- Pb (111)–C (111) (diamond type) interface: ML-r2SCAN+rVV10 (remark: this method failed a lab check) ideal work of separation 0.48 J m-2
- monoclinic Cu$_3$NbO$_4$(10-1) slab in C2/c, No. 15, from the bulk band edges: ML-r2SCAN+U E$_{vac}$ − E$_{VBM}$ 5.20 eV
- monoclinic NaCuGaTiO$_4$ in P2$_1$/m, No. 11: ML-r2SCAN+U high-frequency dielectric constant 5.11
- Cmcm Hf3AlN(010) on P21/c ZrO2(110): ML-r2SCAN+rVV10 with HSE06 band edges (remark: this method failed a lab check) electron Schottky barrier 0.74 eV